Machine-learning estimates, not calculations

HgF$_2$(110) with a TiAl(110) overlayer | ML-estimated r²SCAN+rVV10 (remark: this method failed a lab check: work of separation) | work of separation (WoS) 4 J/m2
ScPO$_4$(110) with a PdHg(101) overlayer | ML-estimated r²SCAN+rVV10 (remark: this method failed a lab check: work of separation) | work of separation (WoS) 0.4 J/m2
HfH$_2$(112) with a Mo$_5$Si$_3$(110) overlayer | ML-estimated r²SCAN+rVV10 | work of separation (WoS) 2.9 J/m2
film of Nb(110) on orthorhombic perovskite-type SrSnO$_3$(001) | ML-estimated r²SCAN+rVV10 (remark: this method failed a lab check: a work of adhesion's change between two substrates) | interfacial cleavage energy 3.9 J/m2
Pm-3m ScAl3(110) on Cmce CoGe2(110) | ML-estimated r²SCAN+rVV10 | work of separation (WoS) 3 J/m2
Pm-3m LaPd3(111) on P-6m2 NbN(10-11) | ML-estimated r²SCAN+rVV10 | work of separation (WoS) 2.8 J/m2
LaNbO$_4$(010) with a MgTe(11-20) overlayer | ML-estimated r²SCAN+rVV10 | work of separation (WoS) 0.8 J/m2
P42/mnm IrO2(100) on P6/mmm TiB2(10-12) | ML-estimated r²SCAN+rVV10 | work of separation (WoS) 4.3 J/m2
InSe(0001) [P-6m2] with a Ni$_3$Si(100) overlayer | ML-estimated r²SCAN+rVV10 (remark: this method failed a lab check: work of separation) | work of separation (WoS) 1.5 J/m2
P-3m1 SrMg2Sb2(10-11) on P42/mnm ZnF2(101) | ML-estimated r²SCAN+rVV10 | work of separation (WoS) 0.9 J/m2
Hf$_2$N$_2$S(01-11) with a Bi$_2$O$_3$(010) overlayer | ML-estimated r²SCAN+rVV10 | work of separation (WoS) 0.7 J/m2
ThS$_2$(100) with a CsBr(100) overlayer | ML-estimated r²SCAN+rVV10 | work of separation (WoS) 0.7 J/m2